Approximate values: calculated results with some random noise added.

For a Σ5(310) grain boundary in Mo with O in hole 1, the grain boundary segregation energy per defect expected from approximate r²SCAN (Ansatz, on a learned potential's structure, mesh ang: 32) is -1.99 eV.
For a system consisting of Ir Σ27(115) with B_i at site 1, S_Ir at the loose GB site and Si_Ir at the tight GB site, the approximate r²SCAN grain boundary segregation energy per defect is -1.80 eV.
Applied to the Σ3(111) grain boundary of molybdenum with solute C in interstice 1, approximate r²SCAN (VASP, on a learned potential's structure, mesh ang: 32) gives the grain boundary segregation energy per defect as -2.30 eV.
The grain boundary segregation energy per defect that approximate r²SCAN (Ansatz, on a learned potential's structure, mesh ang: 32) assigns to the Σ17(530) GB of Mo with O inserted in cavity 2 is -1.83 eV.
The approximate r²SCAN (VASP, on a learned potential's structure, coarse mesh) prediction for the grain boundary segregation energy per defect of a Σ9(114) grain boundary in W with S in hole 1 is -2.7 eV.
Note that the approximate HSE06 (Ansatz, on a learned potential's structure, coarse mesh) grain boundary segregation energy per defect for the Ru grain boundary on (11-24) with interstitial hole 2 occupied by C is -1.2 eV.
In the case of a 2-fold supercell of the molybdenum Σ3(112) grain boundary containing a compressed-site vacancy and interstitial carbon at position 2, the grain boundary segregation energy per defect from approximate r²SCAN (Ansatz, on a learned potential's structure, grain ang: 14, mesh ang: 32, relaxed ang: 10) is about -0.86 eV.
Applied to a Σ9(114) grain boundary in Mo with its tight atom taken out, approximate r²SCAN (Ansatz, on a learned potential's structure, mesh ang: 32) gives the grain boundary segregation energy per defect as about -2.9 eV.
Estimated grain boundary segregation energy per defect for a Σ19(331) boundary in rhodium with fluorine replacing the host atom at the spacious site (approximate r²SCAN (Ansatz, on a learned potential's structure, mesh ang: 32)): about -2.5 eV.
Question: For a Σ5(310) grain boundary in Cu, second form, with C in hole 2, what is the grain boundary segregation energy per defect in approximate r²SCAN (Ansatz, on a learned potential's structure, mesh ang: 32)? Answer: 0.0 eV.
For the nitrogen-decorated Σ11(113) boundary in rhodium (interstitial site no. 1, supercell of 2 base cells), the grain boundary segregation energy per defect at the approximate r²SCAN (VASP, on a learned potential's structure, grain ang: 14, mesh ang: 32, relaxed ang: 10) level of theory is about -0.4 eV.
In the case of a Σ5(310) grain boundary in Cu with C in hole 2 and C for its roomy atom and S for its tight atom, the grain boundary segregation energy per defect from approximate LDA (Quantum ESPRESSO, on a learned potential's structure) is about -0.85 eV.
The value we adopt for the approximate r²SCAN grain boundary segregation energy per defect of a Σ5(210) grain boundary in Cu with S for its tight atom is -1.39 eV.
Question: For the S-doped Cu Σ3(112) GB (substitution at the open site), what is the grain boundary segregation energy per defect in approximate r²SCAN (VASP, on a learned potential's structure, cutoff ev: 450, grain ang: 15, mesh ang: 32, relaxed ang: 10)? Answer: 0.03 eV.
If you need the grain boundary segregation energy per defect for a Σ5(310) Cu GB with C_i at site 1, approximate r²SCAN gives about -0.57 eV.
We report the approximate r²SCAN grain boundary segregation energy per defect for a Σ11(113) molybdenum grain boundary with the atom at its small-volume site removed as -3.2 eV.
For reference, the approximate r²SCAN (Ansatz, relaxing) grain boundary segregation energy per defect for a (10-11) grain boundary in Ru with S for its tight atom is -1.3 eV.
In approximate r²SCAN, the grain boundary segregation energy per defect associated with a Σ5(310) grain boundary in W with H in hole 1, in a 2-fold cell is about -0.90 eV.
